| Formula | Method | Interface energy E_int [J m-2] |
|---|---|---|
| PdZn/4H-SiC (000-1) contact | ML-r²SCAN | 1.69 |
| CaSi2/BeTe (001) contact | ML-r²SCAN | -0.70 |
| Nb5Sb4/H-terminated diamond (100) contact | ML-r²SCAN | 1.22 |
| Y3Au2/Cd2SeTe (110) contact | ML-r²SCAN | -1.40 |
| YPt2/AlGaSb2 (001) contact | ML-r²SCAN | 0.25 |
| C49-TiSi2/CdZnTe2 (001) contact | ML-r²SCAN | 0.79 |
| PtSi/GaSb (100) contact | ML-r²SCAN | 0.48 |
| VGe2/AlGaAs2 (001) contact | ML-r²SCAN | 1.15 |